crystal & theory & remark & WF_eff [eV] \\
\hline
crystalline Nb$_3$Zn/a-HfO$_2$ interface, with 7 interfacial O atoms per nm² & ML-r²SCAN & a learned potential made the glass; this method failed a lab check & 4.09 \\